Predictions of a model fitted to DFT for real and hypothetical materials (not calculations)

Calculations on GdSi/6H-SiC(0001) with ML-r²SCAN with HSE06 band edges (remark: this method failed a lab check; 4f levels left out) yield an n-type SBH of 0.75 eV. Calculations on β-Ga1.25Al0.75O3/β-Sc1.5Al0.5O3 on β-Ga2O3(−201) with an ML model of a dielectric-dependent hybrid with spin–orbit coupling (remark: this method failed a lab check) yield a valence-band edge of β-Al0.75Ga1.25O3 above that of β-Al0.5Sc1.5O3 of -0.05 eV. With ML-r²SCAN+rVV10, we obtain for CdPt4S5 (No. 119) an effective mass (holes) of 1.07 m₀. Calculations on the (0001) face of NiBeF6 (No. 148) (from the bulk band edges) with ML-HSE06 hybrid DFT yield an ionization potential (IP) of 11.74 eV.